Estimated by a model fitted to DFT

crystal	method	remark	result
La (111) bonded to Al-ended 211 MAX-type V<sub>2</sub>AlC (0001)	ML-estimated r2SCAN+rVV10	this method has passed no lab check, and failed one on pairs that react	interfacial cleavage energy 2.36 J/m2
TiGa<sub>3</sub> (112) on an Au (100) substrate	ML-estimated r2SCAN+rVV10	-	work of separation (WoS) 2.48 J/m2
La(001) on ZrSiO4(101) (zircon structure)	ML-estimated r2SCAN+rVV10	this method failed a lab check: a work of adhesion's change between two substrates	interfacial cleavage energy 1.88 J/m2
YMg (110) on a Sc<sub>5</sub>Si<sub>3</sub> (0001) substrate	ML-estimated r2SCAN+rVV10	-	work of separation (WoS) 2.19 J/m2